These calculated values have been blurred a little, so none is exact

Task: estimate the approximate HSE06 result for a complex of a N_O substitution and substitutional N on the O sublattice in monoclinic HfO2.
Answer: pair binding energy (N_O(-1) + N_O(+2) → N_O–N_O(+1)) 2.38 eV

Q: What does approximate HSE06 give for Ca on La's site next to Si on Al's site in rhombohedral LaAlO3?
A: The binding energy (positive if they attract) (Ca_La(0) + Si_Al(+1) → Ca_La–Si_Al(+1)) is -0.36 eV.

Task: estimate the approximate HSE06 result for a nearest-neighbor pair of a Li_Ga substitution and In in place of one Ga atom in wurtzite GaN.
Answer: binding energy of the pair in charge state 0 0.07 eV

Task: estimate the approximate HSE06 result for a complex of F at an O site and substitutional Ti on the Hf sublattice in HfSiO4 (space group I41/amd) (remark: some electrons of F_O–Ti_Hf(-4) may be the host's own).
Answer: -3/-4 ionization level above the VBM 7.11 eV